Machine-learning estimates, not calculations

Compound; Functional; Remark; Result
Ti(0001) on Li2O(111) (antifluorite structure); estimated r²SCAN+rVV10; this method failed a lab check: a work of adhesion's change between two substrates; interfacial cleavage energy 1.07 J/m2
I-42d ZnSnSb2(110) on R-3m RbHoSe2(10-14); estimated r²SCAN+rVV10; -; work of separation (WoS) 0.44 J/m2
AgInSe2 (110) with a VTc (100) overlayer; estimated r²SCAN+rVV10; this method failed a lab check: work of separation; work of separation (WoS) 2.66 J/m2
polar orthorhombic ZrO2 (210) with a Ge2ON2 (110) overlayer; estimated r²SCAN+rVV10; -; work of separation (WoS) 2.08 J/m2
CuInSe2 (103) with an Ag (110) overlayer; estimated r²SCAN+rVV10; this method failed a lab check: work of separation; work of separation (WoS) 1.2 J/m2
ThTe (100) with a SrNbO3 (101) overlayer; estimated r²SCAN+rVV10; -; work of separation (WoS) 3.25 J/m2
P63/m Ti3Se4(10-10) on Pm-3n Mo3Si(100); estimated r²SCAN+rVV10; -; work of separation (WoS) 2.46 J/m2
tetragonal GeO2 (100) with a CuScS2 (11-20) overlayer; estimated r²SCAN+rVV10; -; work of separation (WoS) 0.55 J/m2
Pt (111)/Al-ended LiAlO2 (101) (γ-LiAlO2 structure) interface; estimated r²SCAN+rVV10; this method failed a lab check: a work of adhesion's change between two substrates; interfacial cleavage energy 1.45 J/m2
SnSe2 (0001) with a ThNiSn (110) overlayer; estimated r²SCAN+rVV10; -; work of separation (WoS) 2.14 J/m2
NaMgF3 (010) with a Fe4N (110) overlayer; estimated r²SCAN+rVV10; this method failed a lab check: work of separation; work of separation (WoS) 0.89 J/m2
hexagonal Si3N4 (0001) with an Ag3PS4 (010) overlayer; estimated r²SCAN+rVV10; -; work of separation (WoS) 1.37 J/m2